ML-r2SCAN meta-GGA predicts that Ba2MgIn3 [Fmmm] has an absorption cross section per unit volume of a small sphere in water from 400 to 700 nm of 21 μm²/μm³.

ML-r2SCAN meta-GGA predicts that HgCuAl2 [No. 67] has a daylight transmission at 10 nm thickness of 13 %.